Estimates for ideal, clean interfaces

[ML-r2SCAN+rVV10] film of P6/mmm ScB2(0001) on R3m NiS(11-20): work of separation (WoS) = 3.44 J/m^2
[ML-r2SCAN+rVV10] film of F-43m LiZnN(110) on Fm-3m LaN(100): work of separation (WoS) = 1.21 J/m^2